Estimates, from a fitted model

For each compound: ML-estimated bandgap [eV]; ML-estimated highest phonon frequency [cm⁻¹]; ML-estimated thermal conductivity [W/(cm K)]; ML-estimated energy of formation [eV/atom]
La3CuSi0.1Ge0.9S7 = 2.54 460 0.010 -1.8
Im-3 EuAg3Co4O12 = 0.08 640 0.041 -1.1
OSe = 3.07 680 0.037 -0.55
triclinic CrIn6N6O3 (P-1) = 1.47 760 0.09 -0.60
Zn0.44Ga0.56P0.7S0.3 = 2.34 390 0.12 -0.65
K1.94Cu0.06La2Sb2S9 = 2.03 380 0.009 -1.3
In6Sr4Se13 = 2.27 240 0.010 -1.3
Cu0.15Ca2.85Si2O7 = 4.17 1100 0.036 -3.3